Rough figures, taken from calculations and perturbed at random.

Evaluating the transition level below conduction band (-1/-2) for the (Sc(Hf) + Ti(Hf)) complex in baddeleyite-type HfO2 with approximate HSE06 gives 1.86 eV.
According to approximate HSE06 with spin–orbit coupling (Ansatz), the segregation energy from the bulk for C for Si in the film (site 1, with 6 Ti and 2 Si as neighbours) at a contact of amorphous Ti0.50Si0.50 on Si, sample 11 equals 0.4 eV.
Q: What is the approximate r²SCAN lowest energy found relative to the nearest pair (charge +1, 4.74 Å apart) for the (Ca(La) + V(O)) complex in rhombohedral LaAlO3 (R-3c)? A: about 0.23 eV.
Note on the B dopant occupying Si site 7 in the film of an a-Ti0.33(Si,Ge)0.67-on-Si0.5Ge0.5 contact (coordination 4 Ti + 2 Ge + 2 Si, sample 4): segregation energy from the bulk with approximate r2SCAN (VASP, relaxed, k points: 4) is about -0.04 eV.
The approximate PBE0 data give the binding energy (positive if they attract) (Nb_Zr(+1) + Sr_Zr(-2) → Nb_Zr–Sr_Zr(-1)) for Nb on Zr's site next to Sr on Zr's site in monoclinic ZrO2 (P21/c) as 0.37 eV.
Entry for the Si0.5Ge0.5/Si(110) heterostructure with an interfacial Ge or Si atom replaced by Mg (1.19 x 10^14 cm^-2) (remark: another sort of site lies lower; the alloy is an ordered stand-in): approximate r²SCAN energy relative to the main interface site (in place of Si, in the interior of Si) = 0.5 eV.
In approximate HSE06, the segregation energy (from the interior of Si0.5Ge0.5) associated with the Si0.5Ge0.5/Si(110) heterostructure with an interfacial Ge or Si atom replaced by Mg (1.19 x 10^14 cm^-2) (remark: another sort of site lies lower; the alloy is an ordered stand-in) is 0.06 eV.
The metastable transition level above valence band (-2/-3) obtained with approximate r²SCAN for the (V(Hf) + Li(i)) complex in monoclinic HfO2 (remark: the atom fills the vacancy) is 0.7 eV.
Approximate HSE06 puts the metastable transition level below conduction band (-1/-2) for the (B(Si) + O(N)) complex in β-Si3N4 (P63/m) at 1.88 eV.
